Output of a DFT surrogate for materials that may not exist

Task: estimate the ML-r2SCAN meta-GGA result for Bi3O16P4Y in P3m1.
Answer: wavenumber of the highest-lying longitudinal polar phonon 1197 cm^-1

Task: estimate the ML-r2SCAN+rVV10 and r2SCAN result for ISSm in R-3m.
Answer: wavenumber of the highest-lying longitudinal polar phonon 306 cm^-1

Q: What does ML-r2SCAN meta-GGA give for Gd2V2O2Se3 in C2/m?
A: The wavenumber of the highest-lying longitudinal polar phonon is 562 cm^-1.

Q: What does ML-r2SCAN meta-GGA give for CaS4Sc2 in Pnma?
A: The wavenumber of the highest-lying longitudinal polar phonon is 407 cm^-1.

Q: What does ML-r2SCAN meta-GGA give for RbGa(IO3)4 in C2?
A: The wavenumber of the highest-lying longitudinal polar phonon is 849 cm^-1.

Q: What does ML-r2SCAN and r2SCAN+rVV10 give for Ba2CaCd3Te6 in C2/m?
A: The wavenumber of the highest-lying longitudinal polar phonon is 200 cm^-1.

Q: What does ML-r2SCAN meta-GGA give for HgZnTe2 in I-42d?
A: The wavenumber of the highest-lying longitudinal polar phonon is 185 cm^-1.

Task: estimate the ML-r2SCAN meta-GGA result for F6GaGd in R-3.
Answer: wavenumber of the highest-lying longitudinal polar phonon 600 cm^-1

Task: estimate the ML-r2SCAN meta-GGA result for ordered B2Se1.5S1.5 in P-62c.
Answer: wavenumber of the highest-lying longitudinal polar phonon 918 cm^-1

Q: What does ML-r2SCAN and PBEsol+U give for S4Si in P-4c2?
A: The wavenumber of the highest-lying longitudinal polar phonon is 608 cm^-1.

Q: What does ML-r2SCAN+rVV10 and r2SCAN give for Ba3S5Sr3Te in C2/m?
A: The wavenumber of the highest-lying longitudinal polar phonon is 266 cm^-1.

Task: estimate the ML-r2SCAN and r2SCAN+rVV10 result for BiClS in P3m1.
Answer: wavenumber of the highest-lying longitudinal polar phonon 290 cm^-1

Task: estimate the ML-r2SCAN meta-GGA result for BeCd3Mg7S2Se9 in P-1.
Answer: wavenumber of the highest-lying longitudinal polar phonon 469 cm^-1

Task: estimate the ML-r2SCAN meta-GGA result for BaY2F8 in C2/m.
Answer: wavenumber of the highest-lying longitudinal polar phonon 500 cm^-1

Q: What does ML-r2SCAN meta-GGA give for Ba3GaInO6 in R-3c?
A: The wavenumber of the highest-lying longitudinal polar phonon is 556 cm^-1.

Q: What does ML-r2SCAN+U and HSE06 give for ScInF6 in R-3?
A: The wavenumber of the highest-lying longitudinal polar phonon is 651 cm^-1.

Task: estimate the ML-r2SCAN meta-GGA result for Na2Hf(PS4)2 in P-3.
Answer: wavenumber of the highest-lying longitudinal polar phonon 643 cm^-1

Q: What does ML-r2SCAN meta-GGA give for O9P2Ti2 in P-1?
A: The wavenumber of the highest-lying longitudinal polar phonon is 1284 cm^-1.

Task: estimate the ML-r2SCAN+U and HSE06 result for B2Fe2O7Sr in R32.
Answer: wavenumber of the highest-lying longitudinal polar phonon 1424 cm^-1

Task: estimate the ML-r2SCAN+U result for InO14ScW4Zn in P3m1.
Answer: wavenumber of the highest-lying longitudinal polar phonon 940 cm^-1

Task: estimate the ML-r2SCAN+U and HSE06 result for Sr2CoSi2O7 in C2/c.
Answer: wavenumber of the highest-lying longitudinal polar phonon 1071 cm^-1

Task: estimate the ML-r2SCAN+rVV10 and HSE06 result for F8Na2Ti in C2/m.
Answer: wavenumber of the highest-lying longitudinal polar phonon 804 cm^-1

Q: What does ML-r2SCAN meta-GGA give for InO6Sr3 in P-1?
A: The wavenumber of the highest-lying longitudinal polar phonon is 742 cm^-1.

Q: What does ML-r2SCAN meta-GGA give for Ba2H3Br in P-3m1?
A: The wavenumber of the highest-lying longitudinal polar phonon is 972 cm^-1.